Estimated by a model fitted to DFT

Calculations on cubic PdCu$_{3}$ (100) deposited on cubic CoS$_{2}$ (100) with surrogate r2SCAN+rVV10 yield a work of separation of 2.09 J/m².